Values estimated by a neural network for known or invented materials (not calculations):

hexagonal Mo6Sc9Cs3O11 [P6/mmm, #191] by ML-DFT-r2SCAN => unscreened plasma frequency 2.58 eV
monoclinic Nb2ZrMg3N6 [C2/m, #12] by ML-DFT-r2SCAN => unscreened plasma frequency 3.87 eV
hexagonal AuSc3Si3Ge2 [P-62m, #189] by ML-DFT-r2SCAN => unscreened plasma frequency 3.36 eV
orthorhombic Ti2Pt2Y3 [Cmcm, #63] by ML-DFT-r2SCAN => unscreened plasma frequency 1.84 eV
Y2ScNi3Rh3Au3 [I4mm] by ML-DFT-r2SCAN => unscreened plasma frequency 3.36 eV
monoclinic Ag2FeSr6 [P21/c, #14] by ML-DFT-r2SCAN => unscreened plasma frequency 1.57 eV
tetragonal NbYSi [P4/nmm, #129] by ML-DFT-r2SCAN => unscreened plasma frequency 3.53 eV
monoclinic Sn4Al2In3 [C2/m, #12] by ML-DFT-r2SCAN => unscreened plasma frequency 7.07 eV
tetragonal SrPtTi2Sc [I4/mcm, #140] by ML-DFT-r2SCAN => unscreened plasma frequency 2.08 eV
orthorhombic In2AlCa [Cmcm, #63] by ML-DFT-r2SCAN => unscreened plasma frequency 4.59 eV
tetragonal Zn4SrKAs7P3 [P4/mmm, #123] by ML-r2SCAN+rVV10, from the Fermi surface => average unscreened plasma frequency 2.90 eV
orthorhombic Ag2SrBSe4 [I222, #23] by ML-DFT-r2SCAN => unscreened plasma frequency 2.25 eV
CrIrCo2 [Imm2] by ML-DFT-r2SCAN => unscreened plasma frequency 3.91 eV
tetragonal Ir2MgSrSi [P4/nmm, #129] by ML-DFT-r2SCAN => unscreened plasma frequency 3.41 eV
monoclinic TaSnSe [P21/c, #14] by ML-DFT-r2SCAN => unscreened plasma frequency 2.39 eV
monoclinic Au3W2MoAl6 [Pc, #7] by ML-DFT-r2SCAN => unscreened plasma frequency 3.25 eV
orthorhombic TaTi3Si4Ni2Pd6 [Ima2, #46] by ML-DFT-r2SCAN => unscreened plasma frequency 1.76 eV
Ni2TiSn [Fm-3m] by ML-r2SCAN, from the Fermi surface => average unscreened plasma frequency 3.71 eV
orthorhombic V2Ta [Cmmm, #65] by ML-DFT-r2SCAN => unscreened plasma frequency 4.26 eV
orthorhombic RhMgSi [Cmcm, #63] by ML-DFT-r2SCAN => unscreened plasma frequency 4.90 eV
hexagonal GaPtNi [P63/mmc, #194] by ML-DFT-r2SCAN => unscreened plasma frequency 4.92 eV
orthorhombic Cu5Pt2Mn [Pbam, #55] by ML-DFT-r2SCAN => unscreened plasma frequency 4.72 eV
Zr12As13 [P-3m1] by ML-DFT-r2SCAN => unscreened plasma frequency 2.93 eV
rhombohedral Fe3V2Te8PS4 [R-3, #148] by ML-r2SCAN+rVV10 => unscreened plasma frequency 0.93 eV
monoclinic Ir6Ag4Al2Y3Ba3 [C2/m, #12] by ML-DFT-r2SCAN => unscreened plasma frequency 2.50 eV
cubic Ga7InMn8 [P4332, #212] by ML-DFT-r2SCAN => unscreened plasma frequency 2.43 eV
tetragonal La4B3SbP4Pd8 [I4mm, #107] by ML-DFT-r2SCAN => unscreened plasma frequency 3.11 eV
orthorhombic Sc14GaSi [Amm2, #38] by ML-DFT-r2SCAN => unscreened plasma frequency 1.34 eV
monoclinic Zn5Ni2Ti4 [P2/m, #10] by ML-DFT-r2SCAN => unscreened plasma frequency 2.67 eV
V2CdC2 [Pnma] by ML-DFT-r2SCAN => unscreened plasma frequency 2.77 eV
hexagonal Au4PtNi6InZr3 [P6/mmm, #191] by ML-DFT-r2SCAN => unscreened plasma frequency 3.01 eV
Hf2W2AlC3 [P63/mmc] by ML-DFT-r2SCAN => unscreened plasma frequency 3.23 eV